{"compound": "AgAl2SbSe2", "space_group": "Pm", "system": "point defect N_Se", "method": "ML-HSE06", "remark": "further charges may be stable", "(0/-) CTL above the VBM [eV]": 0.07}
{"compound": "strontium orthotitanate (110) [I4/mmm] on a boron arsenide (110) [F-43m] substrate", "method": "ML-r2SCAN+rVV10", "remark": "this method failed a lab check", "interfacial work of separation [J/m²]": 1.39}
{"compound": "In4N8Zr3 (110)", "space_group": "Fm-3m", "system": "from the bulk band edges", "method": "ML-r2SCAN", "E_vac − E_VBM [eV]": 4.57}
{"compound": "Au10Ca5Sn3Y2", "space_group": "F-43m", "method": "ML-r2SCAN", "Drude plasma frequency [eV]": 3.41}
{"compound": "interface between ScRu and In2AsP (001)", "method": "ML-r2SCAN with HSE06 band edges", "remark": "this method failed a lab check", "barrier height ΦBn [eV]": -0.24}
{"compound": "Ti0.67Si0.33O2 glass", "method": "ML-r2SCAN", "remark": "a learned potential made the glass", "zero-frequency dielectric constant": 14.4}
{"compound": "Te61Se35Ge4 glass", "method": "ML-r2SCAN with HSE06's shift", "remark": "a learned potential made the glass; this method failed a lab check", "predicted Tauc bandgap Eg [eV]": 0.65}
{"compound": "Sc5CS4", "space_group": "I4/m", "method": "ML-r2SCAN", "formation energy from the elements [eV per atom]": -1.91}